| Formula | Space group | Theory | Remark | Predicted Eg [eV] |
|---|---|---|---|---|
| Na2CeSnSe4 | P2/m, monoclinic | ML-HSE | - | 0.26 |
| K2TmS3 | C2/m, monoclinic | ML-HSE | 4f levels left out | 2.02 |
| Al3O3N | Pnma, orthorhombic | ML-HSE | - | 5.92 |
| Sr3Mo2O9 | Cm, monoclinic | ML-HSE | - | 3.77 |
| KSiAgO3 | P2_1/c, monoclinic | ML-HSE | - | 3.57 |
| CaPd2As2 | I4/mmm | ML-HSE | - | 0.00 |
| V2B6Te7O7 | P-1, triclinic | ML-GW (G₀W₀@HSE06) | - | 1.21 |
| RuCu3Si8P12 | P1, triclinic | ML-HSE | - | 0.64 |
| Si3O4N2H2 | I-42m | ML-HSE | - | 6.43 |
| CdInSbTe | R3m, rhombohedral | ML-DD-r2SCANH with spin-orbit coupling | - | 0.68 |
| Ba3O4F2 | C2/m | ML-HSE | - | 4.28 |
| KAg2AuTe2 | R-3, rhombohedral | ML-HSE | - | 0.98 |
| GdScN2 | R-3m, rhombohedral | ML-HSE | - | 0.63 |
| RbCuUCl6 | P-31c, trigonal | ML-HSE | - | 2.73 |
| Rb3KAu2Ge2 | Pm, monoclinic | ML-HSE | - | 0.74 |
| LaScO4 | Cmmm, orthorhombic | ML-GW (G₀W₀@r2SCAN) | - | 5.03 |